This document contains no calculations or measurements, only machine-learned estimates of what each named method would give. Some random noise has been added.

Within ML-r2SCAN, the best-site segregation energy (interface minus semiconductor interior) for a single Ru interstitial at the buried interface of Zr2Ag-covered Si(100) (remark: an idealized interface) comes to -2.73 eV.
The ML-r2SCAN prediction for the interfacial segregation energy (energy at the preferred interface site, taking the semiconductor interior as zero) of a single Ti interstitial placed at the Ca5Si3-on-Ge(111) interface (remark: an idealized interface) is about -1.4 eV.
Our ML-r2SCAN estimate of the segregation energy (minimum dopant energy over interface sites minus its energy within the semiconductor) for one Zn atom in place of a host Si atom at the interface that Si(100) forms with NbAl3 (remark: an idealized interface) is -1.8 eV.
Result for Be on a host lattice site at the junction of TiSi2 and Ge(100) (remark: an idealized interface), ML-r2SCAN level, minimum segregation energy (interface minus semiconductor interior, at the most favourable site): -1.1 eV.
Here the interface segregation energy for substitutional Zn on the Si site where amorphous Y0.8Al0.2O1.5 meets Si(100) (remark: an idealized interface; a learned potential made the glass) is given by ML-r2SCAN as -0.2 eV.
The interface segregation energy obtained with ML-r2SCAN for the N_Ge substitutional defect at the boundary between Ge(100) and a film of CuZn (remark: an idealized interface) is -1.2 eV.
With exchange and correlation described by ML-r2SCAN, the dopant segregation energy (positive if the dopant prefers the semiconductor interior to every interface site) for V3Pd on Si(111) with the N-on-Si substitution at the interface (remark: an idealized interface) is about -2.2 eV.
Within ML-r2SCAN, the segregation energy per dopant atom for a substitutional Al atom where La (fcc) meets Si(100) (remark: an idealized interface) comes to -1.31 eV.
